ML-DFT (r2SCAN) gives KBiIn (P3m1) a formation energy from the elements of -0.36 eV/atom.
ML-r²SCAN+rVV10 predicts that a-Si₀.₄₈B₀.₀₈C₀.₃H₀.₁₄ (mass density 1.775 g cm⁻³) (remark: a learned potential made the glass) has an energy of formation of 0.31 eV/atom.
ML-DFT (r2SCAN) predicts that NaTaO2 (R3m) (remark: without LO-TO splitting) has a highest optical phonon frequency at Γ of 645 1/cm.
ML-r²SCAN+D3 predicts that a-Se₅₀S₁₈Ge₁₇Al₁₅ (remark: a learned potential made the glass) has a predicted band gap (tail states excluded) of 1.94 eV.